Machine-learning estimates, not calculations

surrogate r²SCAN+rVV10 gives ZrN(100) deposited on Re(10-11) a work of separation of 3.25 J/m².

surrogate r²SCAN+rVV10 gives P-6m2 MoC(10-10) on I4/mcm RbN3(001) (remark: this method failed a lab check: work of separation) a work of separation of 1.27 J/m².

surrogate r²SCAN+rVV10 gives P63/mmc MnBi(10-10) on P42/mnm CoF2(101) (remark: this method failed a lab check: work of separation) a work of separation of 0.91 J/m².

surrogate r²SCAN+rVV10 predicts that SiO2(110) (I-42d) deposited on HfGeTe4(010) has a work of separation of 0.31 J/m².

surrogate r²SCAN+rVV10 predicts that W2C(111) deposited on Mo3Si(100) has a work of separation of 4.85 J/m².

surrogate r²SCAN+rVV10 gives LiPd(10-11) deposited on Pd2B(010) a work of separation of 2.66 J/m².

surrogate r²SCAN+rVV10 gives P63/mmc Ti2AlN(0001) on Im-3m Cs(111) a work of separation of 0.88 J/m².

surrogate r²SCAN+rVV10 predicts that trigonal SiO2(10-10) deposited on KAuO2(011) has a work of separation of 1.5 J/m².

surrogate r²SCAN+rVV10 predicts that a film of Cu(111) on SrMoO3(110) (remark: this method has passed no lab check, and failed one on pairs that react) has a work of separation of 1.4 J/m².

surrogate r²SCAN+rVV10 predicts that Zr3AlN(010) deposited on Hf5Al3N(10-10) has a work of separation of 3.76 J/m².

surrogate r²SCAN+rVV10 gives Cr3C(010) deposited on Se(10-10) (remark: this method failed a lab check: work of separation) a work of separation of 4.17 J/m².

surrogate r²SCAN+rVV10 gives BeTe(110) deposited on BAs(110) a work of separation of 0.68 J/m².